ML estimates for real and hypothetical materials.

| Compound | Space group | System | Functional | Remark | Transition level above valence band (0/-1) [eV] |
|---|---|---|---|---|---|
| CuZn2InSe4 | I-42m | In vacancy | ML-HSE06 | further charges may be stable | 0.48 |
| Ag2GeS3 | Cmc21 | Fe(Ge) center | ML-DD-RSH-CAM | further charges may be stable | 0.39 |
| wurtzite-stannite Cu2CdGeSe4 | - | Cu(Cd) center | ML-DD-RSH-CAM | further charges may be stable | 0.45 |
| Sr2Te3Se3 | P1 | V(Te) center | ML-r²SCAN with HSE06 band edges | further charges may be stable | 0.65 |
| magnesium vanadium oxide (MgV2O6) | Pbcn | Zn(Mg) center | ML-HSE06 | further charges may be stable | 3.35 |
| lithium tantalum niobium oxide (Li4TaNb3O12) | R3 | Ti(Ta) center | ML-HSE06 | further charges may be stable | 1.14 |
| Sr2Zn2O2SeS | P3m1 | N(S) center | ML-DD-RSH-CAM | further charges may be stable | 1.58 |
| YOF | R-3m | F vacancy | ML-DD-RSH-CAM | further charges may be stable | 7.06 |